formula & theory & remark & unrelaxed work of separation [J/m^2] \\
\hline
Cd3Zr on amorphous HfO2 & ML-r²SCAN & a learned potential made the glass & 1.34 \\
GaW on top of amorphous Al$_2$O$_3$, interfacial oxygen 7 nm⁻² & ML-r²SCAN & a learned potential made the glass & 2.07 \\
CdMg on top of amorphous SiO$_2$ & ML-r²SCAN & a learned potential made the glass & 0.72 \\
largely disordered Pb on top of amorphous SiO$_2$ & ML-r²SCAN & a learned potential made the glass & 0.10 \\
PtV on top of amorphous HfO$_2$ & ML-r²SCAN & a learned potential made the glass & 2.92 \\
largely disordered LaY on amorphous Al2O3 & ML-r²SCAN & a learned potential made the glass & 4.16 \\
GaTi on top of amorphous HfO$_2$ & ML-r²SCAN & a learned potential made the glass & 2.26 \\
Y$_3$Re on top of amorphous ZrO$_2$ & ML-r²SCAN & a learned potential made the glass & 4.13 \\
W$_3$La on top of amorphous Al$_2$O$_3$ & ML-r²SCAN & a learned potential made the glass & 2.34 \\
crystalline AlMg on top of amorphous HfO$_2$ & ML-r²SCAN & a learned potential made the glass & 2.11 \\
crystalline W$_3$AlSc$_4$ on top of amorphous ZrO$_2$ & ML-r²SCAN & a learned potential made the glass & 4.50 \\
crystalline HfTaN$_2$ on top of amorphous Al$_2$O$_3$ & ML-r²SCAN & a learned potential made the glass & 1.06 \\
crystalline YAlC$_2$ on top of amorphous ZrO$_2$ & ML-r²SCAN & a learned potential made the glass & 3.38 \\
AgSc on top of amorphous HfO$_2$ & ML-r²SCAN & a learned potential made the glass & 3.36 \\
largely disordered Tl on top of amorphous Al$_2$O$_3$ & ML-r²SCAN & a learned potential made the glass & 0.32 \\
crystalline Y$_3$Ru on top of amorphous HfO$_2$ & ML-r²SCAN & a learned potential made the glass & 3.84 \\
Sn on top of amorphous ZrO$_2$, interfacial oxygen 7 nm⁻² & ML-r²SCAN & a learned potential made the glass & 2.76 \\
Ta$_3$Sb on top of amorphous ZrO$_2$, interfacial oxygen 2 nm⁻² & ML-r²SCAN & a learned potential made the glass & 2.47 \\
Cr$_3$In on top of amorphous Al$_2$O$_3$ & ML-r²SCAN & a learned potential made the glass & 0.71 \\
AuLa on top of amorphous Al$_2$O$_3$, interfacial oxygen 7 nm⁻² & ML-r²SCAN & a learned potential made the glass & 3.00 \\
Pd$_3$La on top of amorphous Al$_2$O$_3$ & ML-r²SCAN & a learned potential made the glass & 1.93 \\
WZr on top of amorphous Al$_2$O$_3$, interfacial oxygen 2 nm⁻² & ML-r²SCAN & a learned potential made the glass & 3.16 \\
NiZr on top of amorphous HfO$_2$, interfacial oxygen 2 nm⁻² & ML-r²SCAN & a learned potential made the glass & 3.62 \\
Mn$_3$Mg on top of amorphous Al$_2$O$_3$, interfacial oxygen 2 nm⁻² & ML-r²SCAN & a learned potential made the glass & 2.20 \\
CdPt on top of amorphous HfSiO$_4$ & ML-r²SCAN & a learned potential made the glass & 0.71 \\
crystalline WZrC$_2$ on top of amorphous Al$_2$O$_3$ & ML-r²SCAN & a learned potential made the glass & 1.44 \\
crystalline HfN on top of amorphous ZrO$_2$, interfacial oxygen 4.5 nm⁻² & ML-r²SCAN & a learned potential made the glass & 5.53 \\
Sb$_3$Si on top of amorphous Al$_2$O$_3$, interfacial oxygen 2 nm⁻² & ML-r²SCAN & a learned potential made the glass & 1.18 \\
largely disordered AgPb on top of amorphous Al$_2$O$_3$ & ML-r²SCAN & a learned potential made the glass & 0.35 \\
crystalline Ti3AlN4 on amorphous SiO2 & ML-r²SCAN & a learned potential made the glass & 0.97 \\
Ba$_3$Nb on top of amorphous Al$_2$O$_3$ & ML-r²SCAN & a learned potential made the glass & 2.45 \\
TlTa on top of amorphous ZrO$_2$ & ML-r²SCAN & a learned potential made the glass & 0.57 \\